Please note that all values here are machine-learned estimates of the indicated method's results, not actual calculations or measurements. Some random noise has been added.

The estimated HSE06 result for the pair binding energy (energy of the isolated neutral defects minus that of the neutral pair) of an added F atom on top of the layer immediately neighbouring the Bi-on-Se substitution in monolayer WSe2 is about 1.85 eV.
Q: What is the estimated HSE06 association energy (energy released on pairing, with all species neutral) for the Co_Te substitutional defect and the Ag-on-Te substitution in adjacent positions in the monolayer MoTe2 lattice? A: 1.3 eV.
For reference, the estimated HSE06 binding energy (separated minus paired, all defects neutral) for S at a site normally held by O directly beside the Br_O substitutional defect in rutile GeO2 is -0.3 eV.
For the association energy (energy released on pairing, with all species neutral) of interstitial Pt immediately neighbouring Sn at a site normally held by In in InGaAs2 (P-4m2), estimated HSE06 yields 0.17 eV.
For one Hf atom in place of a host Te atom as a nearest neighbour of an extra Hf atom on the monolayer in monolayer MoTe2, estimated HSE06 gives the neutral complex binding energy as about 1.1 eV.
